At the ML-DFT (r2SCAN) level, Tl3W on amorphous ZrO2 (remark: a learned potential made the glass; this method failed a lab check) shows an effective work function of 3.9 eV.

According to ML-hybrid DFT (HSE06), the (01-12) face of SiCuO3 (space group No. 148) (from the bulk band edges) has an ionization energy of 8.0 eV.

At the ML-r2SCAN+rVV10 level, the interchange of one Na atom and one Ag atom in Rb5Na5Ag2As4 (space group No. 146) (charge: 0) shows an energy to exchange two nearby atoms of 0.8 eV.

At the ML-r2SCAN+rVV10 level, the (20-1) face of SnInGeSb (space group No. 9) shows a surface energy of 0.7 J/m2.

According to ML-DFT (r2SCAN), Sc3Co5Te5P2 (space group No. 216) has a bulk modulus of 83 GPa.

According to ML-DFT (r2SCAN), Po as a dilute alloying solute in fcc zinc has a heat of solution from its element of 2.0 eV.

According to ML-r2SCAN+rVV10 with HSE06 band edges, an As substitutional on Se (AsSe) in Zr3Sn2Se8 (space group No. 12) (in the growth that favours it most) (remark: further charges may be stable) has a formation energy with Fermi level in mid gap of 0.7 eV.

According to ML-r2SCAN with HSE06 band edges, an O substitutional on Te (OTe) in Be2TeSe (space group No. 122) (in the growth that favours it most) (remark: further charges may be stable) has a formation energy with Fermi level in mid gap of 2.7 eV.

At the ML-r2SCAN with HSE06 band edges level, a film of ZrPd3 on Si(001) (remark: this method failed a lab check) shows an electron barrier of 0.5 eV.

According to ML-DFT (r2SCAN), Nb3AlGa3Cu3Ni8 (space group No. 156) has a plasma frequency of 2.6 eV.

At the ML-r2SCAN+U level, ScTiV3Pb2O10 (space group No. 99) shows a formation energy of -2.6 eV/atom.

At the ML-DFT (r2SCAN) level, the interchange of one Ag atom and one Y atom in Y2Ag7 (space group No. 63) (charge: 0) shows an energy to exchange two nearby atoms of 1.3 eV.

At the ML-r2SCAN+rVV10 with HSE06 band edges level, a Cl substitutional on S (ClS) in molybdenum disulfide (space group No. 194) (remark: further charges may be stable) shows a transition level above valence band (+1/0) of 0.9 eV.

At the ML-DFT (r2SCAN) level, a neutral missing Ni atom (VNi) in Na3Ni2RuO6 (space group No. 70) (Ni-rich) shows a formation energy of 3.3 eV.

According to ML-HSE06 + spin-orbit coupling, AlP0.625Sb0.375/Si0.21875Ge0.78125 on Al0.0625Ga0.9375As(001) (remark: this method failed a lab check) has an electron barrier from the first layer into the second of 0.2 eV.

At the ML-r2SCAN+rVV10 level, the cubic Pd3Sn(100)/cubic Ni3Ge(100) interface (remark: this method failed a lab check) shows a work of separation of 4.3 J/m².